Estimated by a model fitted to DFT

Crystal & Theory & Remark & Result \\
\hline
TiC(100) on top of BaNbO$_3$(100) & ML-r²SCAN+rVV10 & - & work per unit area to separate the interface into two free surfaces 1.76 J m⁻² \\
KNbO$_3$(100) on top of LiCl(100) & ML-r²SCAN+rVV10 & - & work per unit area to separate the interface into two free surfaces 0.3 J m⁻² \\
Cu(001)–baddeleyite-type ZrO$_2$(111) interface & ML-r²SCAN+rVV10 & this method failed a lab check: a work of adhesion's change between two substrates & reversible work per unit area to separate the interface into two free surfaces 1.04 J m⁻² \\
Ba$_2$ZnAs$_2$(010) on top of KLaTe$_2$(10$\bar{1}$4) & ML-r²SCAN+rVV10 & - & work per unit area to separate the interface into two free surfaces 0.71 J m⁻² \\
Im-3m Na(110) on Pm-3m TiTc(100) & ML-r²SCAN+rVV10 & - & work per unit area to separate the interface into two free surfaces 1.4 J m⁻² \\
MoC(11$\bar{2}$0) on top of Mo(110) & ML-r²SCAN+rVV10 & - & work per unit area to separate the interface into two free surfaces 5.24 J m⁻² \\
Fm-3m Na2O(110) on P-3m1 Mg3Sb2(0001) & ML-r²SCAN+rVV10 & - & work per unit area to separate the interface into two free surfaces 1.58 J m⁻² \\
Ni(111) on top of Co$_2$Al$_9$(101) & ML-r²SCAN+rVV10 & - & work per unit area to separate the interface into two free surfaces 3.79 J m⁻² \\
Ag$_2$O$_3$(110) on top of MgI$_2$(0001) & ML-r²SCAN+rVV10 & - & work per unit area to separate the interface into two free surfaces 0.4 J m⁻² \\
CoGe$_2$(110) on top of InGaN$_2$(100) [wurtzite (11-20)] & ML-r²SCAN+rVV10 & this method failed a lab check: work of separation & work per unit area to separate the interface into two free surfaces 2.41 J m⁻² \\
Hf$_5$Si$_3$(10$\bar{1}$0) on top of MgAl$_2$O$_4$(110) & ML-r²SCAN+rVV10 & this method failed a lab check: work of separation & work per unit area to separate the interface into two free surfaces 2.2 J m⁻² \\
PdCoO$_2$(0001) on top of YSi(010) & ML-r²SCAN+rVV10 & - & work per unit area to separate the interface into two free surfaces 4.59 J m⁻² \\
Ag(001)–VSi$_2$(11$\bar{2}$1) interface & ML-r²SCAN+rVV10 & this method has passed no lab check, and failed one on pairs that react & reversible work per unit area to separate the interface into two free surfaces 2.09 J m⁻² \\
Nb(110) on top of PdSb$_2$(110) & ML-r²SCAN+rVV10 & - & work per unit area to separate the interface into two free surfaces 3.22 J m⁻² \\
Fm-3m Th(111) on Pnma Sr2Si(100) & ML-r²SCAN+rVV10 & this method failed a lab check: work of separation & work per unit area to separate the interface into two free surfaces 1.02 J m⁻² \\
Fm-3m Pt(111) on Pm-3n Mo3Si(110) & ML-r²SCAN+rVV10 & - & work per unit area to separate the interface into two free surfaces 5.07 J m⁻² \\